Crystal, Method, Remark, Predicted Tauc-plot optical bandgap [eV]
amorphous Sb32W4Te64, ML-r²SCAN with HSE06's shift, a learned potential made the glass; this method failed a lab check, 0.65
amorphous Si₁₃Te₇₅Se₁₂, ML-r²SCAN with HSE06's shift, a learned potential made the glass; this method failed a lab check, 0.71
amorphous Ge₁₁Sb₈₉, ML-r²SCAN with HSE06's shift, a learned potential made the glass; this method failed a lab check, 0.35
amorphous Ga29Sb38Te28S5, ML-r²SCAN with HSE06's shift, a learned potential made the glass; this method failed a lab check, 0.51